Machine-learning estimates, not calculations

bixbyite In2O3, (Ge_In + Ag_In) complex
functional: ML-estimated DFT-HSE06
E_bind for Fermi energy at the conduction band edge (energy cost of separating the pair): 0.91 eV

ordered Hf0.5Zr0.5O2 in Pc, #7, (Cu_i + W_Hf) complex, modeled as an ordered alloy
functional: ML-estimated DFT-HSE06
remark: shallow levels aren't counted
acceptor ionization energy (0/1-): 4.68 eV

rhombohedral LaAlO3 in R-3c, #167, (N_i + S_O) complex
functional: ML-predicted DFT-HSE06
E_bind for (S_O-N_i)• from S_O× + N_i• (energy cost of separating the pair): 0.62 eV

AlN in P6_3mc, #186, interstitial Ni diffusion, wurtzite, q=+1
functional: ML-DFT-r2SCAN
migration barrier: 1.01 eV

baddeleyite-type HfO2, (Sr_Hf + Be_Hf) complex
functional: surrogate DFT-HSE06
remark: shallow levels aren't counted
acceptor ionization energy (0/1-): 1.32 eV

cubic Y2O3 in Ia-3, #206, (Sc_Y + S_O) complex
functional: ML-DFT-HSE06
E_bind for Fermi energy at mid-gap (energy cost of separating the pair): 0.48 eV

ZnTe in F-43m, #216, interstitial W diffusion, zinc-blende, q=+4
functional: estimated DFT-HSE06
migration barrier: 1.61 eV

rutile TiO2 in P42/mnm, C on Ti's site next to In on Ti's site
functional: estimated DFT-HSE06
remark: shallow levels aren't counted
(2+/1+) double donor level below the conduction band: 3.02 eV

4H-SiC in P63mc, Mg on C's site next to vanadium (V, which isn't a vacancy) on Si's site
functional: ML-DFT-HSE06
E_bind for (Mg_C-vanadium_Si)× from Mg_C× + vanadium_Si× (energy cost of separating the pair): 1.84 eV

theta-Al2O3, (Sc_Al + Be_Al) complex
functional: surrogate DFT-HSE06
remark: shallow levels aren't counted
donor ionization energy (1+/0): 6.07 eV

wurtzite GaN in P63mc, As on N's site next to Mo on Ga's site
functional: surrogate DFT-HSE06
remark: shallow levels aren't counted
(3+/2+) triple donor level above the valence band: 0.76 eV

2H-WSe2 in P6_3/mmc, #194, (Ga_Se + Ag_W) complex
functional: surrogate DFT-HSE06
remark: shallow levels aren't counted
(0/1-) acceptor level below the conduction band: 0.81 eV

sinoite (Si2N2O), (Sc_Si + Sb_Si) complex
functional: ML-estimated DFT-HSE06
remark: shallow levels aren't counted
(1+/0) donor level above the valence band: 0.46 eV

C in Fd-3m, #227, (Se_C + B_C) complex
functional: ML-estimated DFT-HSE06
E_bind for Fermi energy at the conduction band edge (energy cost of separating the pair): 0.47 eV

ZnSe in F-43m, #216, interstitial In diffusion, zinc-blende, q=+3
functional: surrogate DFT-r2SCAN
migration barrier: 1.17 eV

low quartz (SiO2), (Te_O + Ge_Si) complex
functional: surrogate DFT-HSE06
remark: shallow levels aren't counted
(3+/2+) triple donor level above the valence band: 0.23 eV

zircon-type HfSiO4, (Y_Si + In_Hf) complex
functional: ML-estimated DFT-HSE06
remark: shallow levels aren't counted
acceptor ionization energy (0/1-): 1.07 eV

CaF2 in Fm-3m, Br migration by the interstitial mechanism, fluorite-type, charge -1
functional: ML-DFT-HSE06
migration barrier: 0.72 eV

Ru in P6_3/mmc, #194, Y–vacancy pair moving on the Ru sublattice, hcp
functional: ML-predicted DFT-r2SCAN
migration barrier: 2.63 eV

GeO2 in P42/mnm, Co migration by the interstitial mechanism, rutile, charge 0
functional: ML-predicted DFT-r2SCAN
migration barrier: 0.33 eV

MgO in Fm-3m, #225, interstitial Ga diffusion, rock-salt, q=-1
functional: ML-predicted DFT-r2SCAN
migration barrier: 0.79 eV

rutile SnO2 in P42/mnm, C on Sn's site next to Ti on Sn's site
functional: ML-estimated DFT-HSE06
E_bind for (C_Sn-Ti_Sn)• from C_Sn• + Ti_Sn× (energy cost of separating the pair): 0.61 eV

zinc-blende InP in F-43m, K on In's site next to N on P's site
functional: ML-estimated DFT-HSE06
E_bind for Fermi energy at mid-gap (energy cost of separating the pair): 0.76 eV

BN in F-43m, #216, (Fe_B + Be_B) complex
functional: surrogate DFT-HSE06
E_bind for Fermi energy at the conduction band edge (energy cost of separating the pair): -0.68 eV